| Formula | Method | Remark | Young's modulus [GPa] |
|---|---|---|---|
| non-crystalline La0.64Hf0.36OxNy (N/(N+O) = 0.64) | ML-r²SCAN+rVV10 | a learned potential made the glass | 86 |
| amorphous S92Ge8 oxide | ML-r²SCAN+rVV10 | a learned potential made the glass | 40.5 |
| amorphous Zr79P16B5 oxide | ML-r²SCAN+rVV10 | a learned potential made the glass | 114 |
| non-crystalline HfO2-Nb2O5-ZrO2-Y2O3 (22.4 mol% ZrO2, 12.9 mol% Nb2O5 and 4.7 mol% Y2O3, balance HfO2) | ML-r²SCAN+rVV10 | a learned potential made the glass | 129 |
| non-crystalline Ta2O5-La2O3-Nb2O5 (37 mol% La2O3 and 18 mol% Nb2O5, balance Ta2O5) | ML-r²SCAN+rVV10 | a learned potential made the glass | 82 |
| amorphous C85Y15 oxide | ML-r²SCAN+rVV10 | a learned potential made the glass | 47.2 |
| amorphous Sb15Te38As47 | ML-r²SCAN+rVV10 | a learned potential made the glass | 22.7 |
| amorphous Si47Se22In24Bi7 | ML-r²SCAN+rVV10 | a learned potential made the glass | 54 |
| amorphous Ni72Co16Ti12 | ML-r²SCAN | a learned potential made the glass; the modulus is about 15% above a fully relaxed glass's | 134 |
| amorphous Zr34Ge25Hf24Y17 oxide | ML-r²SCAN+rVV10 | a learned potential made the glass | 119 |
| amorphous Zr81Ni19 | ML-r²SCAN | a learned potential made the glass; the modulus is about 15% above a fully relaxed glass's | 67 |
| amorphous Zn58Ni42 oxide | ML-r²SCAN+rVV10 | a learned potential made the glass | 90 |
| non-crystalline Zr0.35Al0.3Hf0.25Mg0.1OxNy (N/(N+O) = 0.28) | ML-r²SCAN+rVV10 | a learned potential made the glass | 151 |
| amorphous Sb45Ni43Si12 | ML-r²SCAN+rVV10 | a learned potential made the glass | 60 |
| non-crystalline S52Sb12Se36 | ML-r²SCAN+rVV10 | a learned potential made the glass | 12.5 |
| non-crystalline HfO2-MgO-Sc2O3-Al2O3 (17.6 mol% MgO, 5.5 mol% Sc2O3 and 4.4 mol% Al2O3, balance HfO2) | ML-r²SCAN+rVV10 | a learned potential made the glass | 147 |
| non-crystalline B2O3-P2O5-Al2O3-Li2O (24 mol% P2O5, 12 mol% Al2O3 and 11 mol% Li2O, balance B2O3) | ML-r²SCAN+rVV10 | a learned potential made the glass | 45.2 |
| non-crystalline ZrO2-TiO2-La2O3 (33.9 mol% TiO2 and 17 mol% La2O3, balance ZrO2) | ML-r²SCAN+rVV10 | a learned potential made the glass | 111 |
| non-crystalline Al21Sb7Te72 | ML-r²SCAN+rVV10 | a learned potential made the glass | 22.1 |
| amorphous Al59N41 oxynitride with 10% N | ML-r²SCAN+rVV10 | a learned potential made the glass | 125 |
| a-B9Ni79Ti12 | ML-r²SCAN | a learned potential made the glass; the modulus is about 15% above a fully relaxed glass's | 129 |
| non-crystalline Zr0.48Ba0.47Na0.05OxNy (N/(N+O) = 0.32) | ML-r²SCAN+rVV10 | a learned potential made the glass | 63 |
| non-crystalline Ta2O5-B2O3 (32 mol% B2O3, balance Ta2O5) | ML-r²SCAN+rVV10 | a learned potential made the glass | 78 |
| amorphous Zn71Al29 oxide | ML-r²SCAN+rVV10 | a learned potential made the glass | 98 |
| non-crystalline SiO2-Al2O3-CaO (17.4 mol% CaO and 8.7 mol% Al2O3, balance SiO2) | ML-r²SCAN+rVV10 | a learned potential made the glass | 71 |
| non-crystalline Zr0.6Ca0.4OxNy (N/(N+O) = 0.2) | ML-r²SCAN+rVV10 | a learned potential made the glass | 108 |
| non-crystalline TiO2-Ta2O5-ZrO2-Ga2O3 (15.4 mol% Ta2O5, 7.1 mol% ZrO2 and 3 mol% Ga2O3, balance TiO2) | ML-r²SCAN+rVV10 | a learned potential made the glass | 111 |
| non-crystalline Ta2O5-La2O3-HfO2 (28.9 mol% La2O3 and 24.6 mol% HfO2, balance Ta2O5) | ML-r²SCAN+rVV10 | a learned potential made the glass | 93 |
| amorphous Fe63B26Nb11 | ML-r²SCAN | a learned potential made the glass; the modulus is about 15% above a fully relaxed glass's | 186 |
| non-crystalline B2O3-GeO2-In2O3-ZnO (21.8 mol% B2O3, 21.8 mol% ZnO and 14.3 mol% In2O3, balance GeO2) | ML-r²SCAN+rVV10 | a learned potential made the glass | 72 |
| non-crystalline Si0.92Ba0.08OxNy (N/(N+O) = 0.19) | ML-r²SCAN+rVV10 | a learned potential made the glass | 84 |
| amorphous Sn54La23As23 oxide | ML-r²SCAN+rVV10 | a learned potential made the glass | 93 |